ML estimates (not simulated directly):

We ran ML-RPBE on the (110) Rh1 Si1 surface [Cmcm, #63] and found that its N adsorption energy (RPBE) is 0.75 eV.
When the (001) Fe1 La2 surface [I4/mmm, #139] is calculated with an ML model of the study of adsorption in HSE06+D4 (starting from r²SCAN's structures), the HSE06-D4 Ead of Cl is -2.91 eV.
We ran an ML model of the study of adsorption in HSE06 (starting from r²SCAN+rVV10's structures) on the (100) Hg2 Mg1 Se3 surface [Cmc2_1, #36] and found that its S adsorption energy (HSE06) is 1.11 eV.
When the (210) Ge1 Ni1 Tb1 surface [Pnma, #62] is calculated with an ML model of the study of adsorption in HSE06+D4 (starting from r²SCAN's structures), the HSE06-D4 Ead of H is -0.87 eV.
When the (0001) C2 Nb2 Sn1 Zr1 surface [P6_3/mmc, #194] is calculated with ML-BEEF-vdW, on RPBE's structures, the energy of adsorption Ead of chlorine at the BEEF-vdW level is -2.64 eV.
When the (10-11) N1 Os3 surface [P-6m2, #187] is calculated with ML-RPBE, the H adsorption energy (RPBE) is -0.65 eV.
We ran ML-RPBE on the (010) Ga1 La4 N2 surface [Cmcm, #63] and found that its N adsorption energy (RPBE) is -1.31 eV.
We ran an ML model of the study of adsorption in HSE06 (starting from r²SCAN's structures) on the (001) surface of MoTe [C2/m] and found that its Cl adsorption energy (HSE06) is 0.28 eV.
We ran ML-RPBE on the (001) surface of ScGe3N5 [P21] and found that its H adsorption energy (RPBE) is -0.69 eV.
We ran ML-r2SCAN on the (001) Al2 Ba1 Mg3 surface [C2/m, #12] and found that its *H2O adsorption energy ΔE from r2SCAN is -0.71 eV.
When the (100) Ag1 La1 Pd1 Y1 surface [Amm2, #38] is calculated with ML-RPBE, the O adsorption energy (RPBE) is -2.55 eV.
We ran ML-RPBE on the (100) surface of BaAu3GaS4 [P-1] and found that its O adsorption energy (RPBE) is 1.69 eV.
When the (11-1) surface of La14Ce2Mn7CoTe32 [P1] is calculated with an ML model of the study of adsorption in HSE06+D4 (starting from r²SCAN's structures), the HSE06-D4 Ead of O is -0.77 eV.
We ran ML-RPBE on the (001) As1 Bi1 S3 Te4 Y7 surface [P4/nmm, #129] and found that its ΔE_COOH* (RPBE) is -0.18 eV.
We ran ML-r2SCAN on the (10-10) La1 Rh1 Sn1 surface [P-62m, #189] and found that its r²SCAN adsorption energy of F is -2.61 eV.
We ran ML-RPBE on the (110) Ag1 Au1 Be2 surface [Fm-3m, #225] and found that its N adsorption energy (RPBE) is -0.54 eV.
We ran an ML model of the study of adsorption in HSE06+D4 (starting from r²SCAN's structures) on the (211) La1 Mg6 Sn2 surface [P4/mmm, #123] and found that its HSE06-D4 Ead of O is -2.18 eV.
We ran ML-RPBE on the (11-22) Ge2 Nb9 Ti3 surface [P6_3/m, #176] and found that its H adsorption energy (RPBE) is -0.99 eV.
When the (10-10) surface of La2Pd6P3 [P-62m] is calculated with ML-r2SCAN, the r²SCAN adsorption energy of S is -2.10 eV.
We ran ML-RPBE on the (11-20) Ca2 P2 Zn1 surface [P3m1, #156] and found that its H adsorption energy (RPBE) is 0.30 eV.
When the (001) surface of Rh4Ge4Zn6As [P4mm] is calculated with an ML model of the study of adsorption in HSE06+D4 (starting from r²SCAN's structures), the HSE06-D4 Ead of H is -0.20 eV.
We ran ML-RPBE on the (112) Ga2 Mg6 Y1 surface [P4/mmm, #123] and found that its H adsorption energy (RPBE) is -0.26 eV.
When the (001) Au1 Ga6 La1 surface [P4/mmm, #123] is calculated with ML-RPBE, the C adsorption energy (RPBE) is 3.14 eV.
We ran an ML model of the study of adsorption in HSE06 (starting from r²SCAN's structures) on the (001) K2 Mo3 O10 surface [C2/c, #15] and found that its H adsorption energy (HSE06) is 0.07 eV.